Machine-learning estimates, not calculations

According to ML-predicted HSE06, a complex of Al substituting for Ga and Sc at a Ga site in β-Ga2O3 has a binding energy with the Fermi level at the conduction band's bottom of 0.02 eV.
According to ML-estimated HSE06, phosphorus at a hafnium site next to silicon replacing a hafnium atom in monoclinic HfO2 has a binding energy of the neutral pair of 0.74 eV.
According to ML-predicted HSE06, Na at a Ca site beside substitutional Al on the Ca sublattice in fluorite CaF2 has a binding energy (positive if they attract) (between neutral defects) of 7.9 eV.
According to ML-HSE06, an extra Cr atom between lattice sites adjacent to the F_i defect in diamond has a binding energy with the Fermi level at the valence band's top of 3.02 eV.
At the ML-predicted HSE06 level, As occupying one N site and Nb on the Al sublattice side by side in wurtzite AlN [P63mc] shows a reaction energy gain for As_N(0) + Nb_Al(-1) → As_N–Nb_Al(-1) of 0.91 eV.
At the ML-estimated HSE06 level, a complex of the aluminum vacancy and a copper atom at an interstitial site in corundum (Al2O3) shows a complex binding energy with E_F at the conduction band's bottom of 1.07 eV.
According to surrogate HSE06, Al on Si's site next to Li on Si's site in β-Si3N4 has a binding energy for Al_Si(-1) + Li_Si(0) → Al_Si–Li_Si(-1) of 0.37 eV.
According to ML-estimated HSE06, an extra F atom between lattice sites immediately neighbouring Pt occupying one Si site in 4H-SiC has a binding energy at E_F = the conduction band's bottom of -0.31 eV.
According to ML-HSE06, the nearest-neighbour configuration of a vacant Mo site and the Sr-on-Mo substitution in bulk 2H-MoS2 has a charge-conserving binding energy for Sr_Mo(0) + v_Mo(-1) → Sr_Mo–v_Mo(-1) of 2.54 eV.
According to ML-HSE06, Ni at a site normally held by Sr as a nearest neighbour of Re at a site normally held by Sr in tetragonal SrTiO3 [I4/mcm] has a complex binding energy, Ni_Sr(0) + Re_Sr(+4) → Ni_Sr–Re_Sr(+4) of 0.27 eV.
According to ML-predicted HSE06, Sc occupying one W site in the first coordination shell of the Ti_W substitutional defect in 2H-WSe2 has a binding energy of the neutral pair of 0.63 eV.
According to surrogate HSE06, Re on the Zr site next to an extra, interstitial Li atom in monoclinic ZrO2 has a pair binding energy at total charge 0 of 0.53 eV.
At the estimated HSE06 level, the Y_Zn-Y_Zn pair in wurtzite ZnO [P63mc] shows an equilibrium binding energy at the valence band's top of -0.44 eV.
At the surrogate HSE06 level, the first-neighbour pair formed by substitutional Al on the In site and a single N interstitial in bixbyite In2O3 shows a pair binding energy for a Fermi level at mid-gap of 0.77 eV.
According to surrogate HSE06, the 1NN complex of the As_Ga substitutional defect with a single Zn atom replacing Ga in wurtzite GaN has a binding energy (positive if they attract) (As_Ga(0) + Zn_Ga(-1) → As_Ga–Zn_Ga(-1)) of 0.17 eV.
At the ML-predicted HSE06 level, the C-on-O substitution in the first coordination shell of W at a site normally held by Zr in HfZrO4 [Pc] (an ordered alloy) shows a complex binding energy, C_O(-2) + W_Zr(+1) → C_O–W_Zr(-1) of 1.94 eV.
According to ML-estimated HSE06, Fe on Mg's site next to a vacancy of Mg in MgO [Fm-3m] has a binding energy of the neutral pair of 4.12 eV.
At the ML-HSE06 level, La on Ti's site next to a vacancy of O in rutile TiO2 shows a neutral binding energy of 3 eV.
According to surrogate HSE06, Al on Ga's site next to Li on Ga's site in zinc-blende GaAs [F-43m] has a binding energy with the Fermi level at mid-gap of -0.02 eV.
At the surrogate HSE06 level, S on the N sublattice and P at a site normally held by N side by side in h-BN shows a binding energy with pair and constituents neutral of 0.17 eV.
According to surrogate HSE06, a Be_La substitution paired with C substituting for O in hexagonal La2O3 has an energy gain upon Be_La(-1) + C_O(+2) → Be_La–C_O(+1) of 2.33 eV.
According to ML-HSE06, the K_i defect directly beside Br occupying one Ge site in diamond-cubic Ge has a binding energy (positive if they attract) (Br_Ge(0) + K_i(+1) → Br_Ge–K_i(+1)) of 0.61 eV.
According to ML-predicted HSE06, Sn on the Si sublattice next to O on the Si sublattice in silicon has a binding energy, neutral complex from neutral partners of 0.79 eV.
According to ML-HSE06, a nearest-neighbor pair of an extra, interstitial Cl atom and Sn at a Cu site in cuprite Cu2O has an association energy for Sn_Cu(+1) + Cl_i(0) → Sn_Cu–Cl_i(+1) of 0.25 eV.
At the ML-predicted HSE06 level, Si on Ge's site next to Te on O's site in tetragonal GeO2 shows a pair binding energy (Si_Ge(0) + Te_O(+4) → Si_Ge–Te_O(+4)) of 0.48 eV.
At the surrogate HSE06 level, a nitrogen atom occupying a phosphorus site next to a Li_i interstitial in zinc-blende InP shows a binding energy of the neutral pair of 0 eV.
According to ML-HSE06, the nearest-neighbour configuration of the Sn_Al substitutional defect and a single Ga atom replacing La in rhombohedral LaAlO3 has a complex binding energy, Ga_La(-2) + Sn_Al(0) → Ga_La–Sn_Al(-2) of 0.48 eV.
At the surrogate HSE06 level, a complex of Ga occupying one Zr site and Li occupying one Zr site at nearest-neighbour separation in ZrSiO4 [I41/amd] shows an energy gain upon Ga_Zr(0) + Li_Zr(0) → Ga_Zr–Li_Zr(0) of 0.93 eV.